# Approximate values from a learned model for possibly hypothetical materials

When C3H5N2RbO4S (P21/c) is calculated with ML-r2SCAN+rVV10 shifted to the HSE06 gap, the Δn(λ → ∞) is 0.10.

When Sc₃(TeO₃)Br₃ (P-1) is calculated with ML-r2SCAN shifted to the HSE06 gap, the Δn(λ → ∞) is 0.4.